Estimates from a network trained on simulations for possibly hypothetical materials (not calculations)

MgPd$_8$P$_2$ (C2/m) by ML-r²SCAN -> modulus of rigidity (G) 39.9 GPa
CaAl$_4$As$_4$Se (R3m) by ML-r²SCAN+rVV10 -> modulus of rigidity (G) 36.3 GPa
FrBe$_4$S$_2$Cl$_5$O$_8$F$_4$ (P2$_1$/c) by ML-r²SCAN -> modulus of rigidity (G) 7.8 GPa
Zr5Ti3N (P-3m1) by ML-r²SCAN -> modulus of rigidity (G) 53 GPa
PtSr$_2$ (C2/m) by ML-r²SCAN -> modulus of rigidity (G) 13.2 GPa
CaBiZnO2(AsO4) (P21/c) by ML-r²SCAN -> modulus of rigidity (G) 34.4 GPa
Mn$_2$Pd$_8$Si (Immm) by ML-r²SCAN -> modulus of rigidity (G) 52 GPa
Hf(CN$_2$)$_2$ (Pbcn) by ML-r²SCAN -> modulus of rigidity (G) 19.7 GPa
Y$_{24}$Co$_{12}$SiSb (R3m) by ML-r²SCAN -> modulus of rigidity (G) 26.1 GPa
SrMoO$_4$ (C2/c) by ML-r²SCAN+U -> modulus of rigidity (G) 34.8 GPa
Zr16V3Co2Ir6 (P-1) by ML-PBEsol -> modulus of rigidity (G) 51 GPa
Na$_2$B (P-3m1) by ML-r²SCAN -> modulus of rigidity (G) 8.6 GPa
Ge2 Pb1 Pr2 S8 (Cc, No. 9) by ML-r²SCAN -> modulus of rigidity (G) 17.9 GPa
Ni$_9$AlAs$_2$ (P4/mmm) by ML-r²SCAN+D4 -> modulus of rigidity (G) 95 GPa
Rb$_6$Hf$_9$Se$_7$S$_{14}$ (P6$_3$/m) by ML-r²SCAN+rVV10 -> modulus of rigidity (G) 19.4 GPa
TiIrGa$_2$ (Cmcm) by ML-r²SCAN -> modulus of rigidity (G) 54 GPa
In$_2$Y$_6$Pd (Fm-3m) by ML-r²SCAN -> modulus of rigidity (G) 29.3 GPa
RbGeTe$_2$ (C2) by ML-r²SCAN+rVV10 -> modulus of rigidity (G) 6.5 GPa
Pt$_6$GaSb (P4/mmm) by ML-r²SCAN+rVV10 -> modulus of rigidity (G) 58 GPa
C$_{22}$H$_{28}$Na$_2$Si$_4$O$_{10}$S$_2$ (P-1) by ML-r²SCAN+rVV10 -> modulus of rigidity (G) 7.4 GPa
Ra$_5$Hg$_4$As$_2$ (P-3m1) by ML-r²SCAN+D4 -> modulus of rigidity (G) 11.5 GPa
B$_8$Te$_3$Se$_4$S (P-3m1) by ML-r²SCAN+rVV10 -> modulus of rigidity (G) 34.9 GPa
Ba$_3$MnRh$_3$SO$_{14}$ (P-3m1) by ML-r²SCAN -> modulus of rigidity (G) 39.1 GPa
HfPd$_3$In$_2$ (Cmmm) by ML-PBEsol -> modulus of rigidity (G) 45.8 GPa